Estimated by a model fitted to DFT

When F on O's site next to Na on La's site in hexagonal La2O3 is calculated with estimated HSE06, the binding energy of the neutral pair is 4.14 eV.
When the In_Mo-N_S complex in 2H-MoS2 is calculated with ML-HSE06, the complex binding energy for total charge -1 is 0.26 eV.
When F replacing a P atom paired with Si substituting for Ga in zinc-blende GaP is calculated with ML-HSE06, the binding energy at E_F = the valence band's top is -0.52 eV.
We ran ML-HSE06 on a complex of carbon at a nitrogen site and substitutional chlorine on the nitrogen sublattice in h-BN (P63/mmc) and found that its binding energy (positive if they attract) (C_N(-1) + Cl_N(0) → C_N–Cl_N(-1)) is 0.59 eV.
When substitutional B on the Zr sublattice paired with a H atom at an interstitial site in monoclinic ZrO2 is calculated with estimated HSE06, the stabilization energy of the pair in B_Zr(+1) + H_i(+1) → B_Zr–H_i(+2) is 0.86 eV.
We ran ML-HSE06 on substitutional Fe on the Zn sublattice next to an extra, interstitial H atom in zinc-blende ZnTe and found that its energy gain upon Fe_Zn(0) + H_i(-1) → Fe_Zn–H_i(-1) is 0.25 eV.
We ran surrogate HSE06 on Fe on the Ga site paired with N replacing a Sb atom in zinc-blende GaSb and found that its binding energy with pair and constituents neutral is 0.35 eV.
We ran surrogate HSE06 on a complex of an As_Zn substitution and substitutional P on the Zn sublattice in zinc-blende ZnSe (F-43m) and found that its pair binding energy (As_Zn(+1) + P_Zn(+1) → As_Zn–P_Zn(+2)) is -0.06 eV.